# Surrogate-model predictions for possibly hypothetical materials

Q: What does ML-r²SCAN give for AuTh4Se3 (space group I4/mmm)?
A: The room-temperature resistivity is 35.3 micro-ohm cm.

Task: estimate the ML-GGA-PBEsol result for hexagonal Sc$_4$GaSi$_6$Ge$_3$Ir$_6$ (space group P6$_3$/mmc).
Answer: room-temperature resistivity 42.4 micro-ohm cm